Machine-learning estimates, not calculations

| crystal | functional | work of separation [J/m^2] |
|---|---|---|
| Fm-3m BaO(100) on F-43m AlP(100) | ML-estimated r2SCAN+rVV10 | 1.7 |